Estimates for ideal, clean interfaces

Compound & Method & Remark & Work of separation [J/m²] \\
\hline
film of Mg(0001) on AcOCl(001) & surrogate r²SCAN+rVV10 & this method failed a lab check: work of separation & 0.17 \\
Fm-3m Al(100) on I4/mmm Pt2Si(100) & surrogate r²SCAN+rVV10 & - & 3.09 \\
film of MgO(100) on KNdS$_{2}$(10$\bar{1}$4) & surrogate r²SCAN+rVV10 & - & 0.49 \\
Fe(110) on LaAlO3(10−10) (rhombohedral perovskite structure) & surrogate r²SCAN+rVV10 & this method failed a lab check: a work of adhesion's change between two substrates & 1.27 \\
film of ThN(111) on NdHg(100) & surrogate r²SCAN+rVV10 & - & 2.55 \\
film of SrTl(110) on MgGeAs$_{2}$(001) & surrogate r²SCAN+rVV10 & this method failed a lab check: work of separation & 1.47 \\
film of PtSe$_{2}$(0001) on AgGaS$_{2}$(110) & surrogate r²SCAN+rVV10 & this method failed a lab check: work of separation & 0.28 \\
film of Cu$_{2}$SnTe$_{3}$(010) on ScAl$_{3}$(100) & surrogate r²SCAN+rVV10 & - & 1.26 \\
film of Pd(100) on TiSb$_{2}$(101) & surrogate r²SCAN+rVV10 & - & 3.59 \\
film of V$_{2}$AlC(0001) on Nb$_{5}$Ge$_{3}$(101) & surrogate r²SCAN+rVV10 & - & 4.67 \\
film of Dy(10$\bar{1}$0) on Y$_{2}$BiO$_{2}$(101) & surrogate r²SCAN+rVV10 & - & 2.1 \\
film of PdCoO$_{2}$(0001) on Sb$_{2}$Te(0001) & surrogate r²SCAN+rVV10 & - & 2.63 \\
film of trigonal SiO$_{2}$(10$\bar{1}$0) on LaRhO$_{3}$(110) & surrogate r²SCAN+rVV10 & - & 2.59 \\
film of TaAs(103) on BeTe(110) & surrogate r²SCAN+rVV10 & this method failed a lab check: work of separation & 0.33 \\
film of CsAu(100) on Si(100) & surrogate r²SCAN+rVV10 & - & 1.51 \\
R-3m B6O(10-11) on Fm-3m Na2Te(111) & surrogate r²SCAN+rVV10 & - & 1.18 \\
film of Y$_{3}$Ge$_{5}$(001) on ZnRh$_{2}$O$_{4}$(110) & surrogate r²SCAN+rVV10 & this method failed a lab check: work of separation & 3.79 \\
film of W$_{5}$Si$_{3}$(101) on Pt$_{3}$Si(11$\bar{1}$) & surrogate r²SCAN+rVV10 & - & 3.95 \\
film of Sr$_{3}$SnO(110) on cubic GeTe(110) & surrogate r²SCAN+rVV10 & this method failed a lab check: work of separation & 1.16 \\
Ca(111) deposited on CoSi(110) & surrogate r²SCAN+rVV10 & this method has passed no lab check, and failed one on pairs that react & 2.45 \\
film of TaS$_{2}$(0001) on TiS$_{3}$(001) & surrogate r²SCAN+rVV10 & this method failed a lab check: work of separation & 0.33 \\
P21/c Pd7Se2(001) on P4/mmm MnIr(112) & surrogate r²SCAN+rVV10 & - & 3.55 \\
film of NbAu$_{2}$(10$\bar{1}$0) on Pd(111) & surrogate r²SCAN+rVV10 & - & 5.14 \\
film of CaWO$_{4}$(112) on ZnCN$_{2}$(110) & surrogate r²SCAN+rVV10 & - & 0.57 \\
Ba(110) deposited on OsB$_{2}$(110) & surrogate r²SCAN+rVV10 & this method has passed no lab check, and failed one on pairs that react & 2.03 \\
film of YPt$_{3}$(100) on PdS(001) & surrogate r²SCAN+rVV10 & this method failed a lab check: work of separation & 2.38 \\
film of rhombohedral Ga$_{2}$O$_{3}$(01$\bar{1}$2) on BaAgSb(10$\bar{1}$0) & surrogate r²SCAN+rVV10 & - & 0.89 \\
Fm-3m Rb2S(110) on Fm-3m BaS(100) & surrogate r²SCAN+rVV10 & - & 0.4 \\
Pt(001) deposited on zinc blende-structured BN(110) & surrogate r²SCAN+rVV10 & this method failed its lab check & 1.84 \\
F-43m CdS(100) on Fm-3m Rb2O(111) & surrogate r²SCAN+rVV10 & - & 0.88 \\
Cmcm CaAg(001) on Fm-3m Rh(110) & surrogate r²SCAN+rVV10 & - & 3.13 \\
film of BaAg$_{2}$(011) on PtSi(100) & surrogate r²SCAN+rVV10 & - & 2.12 \\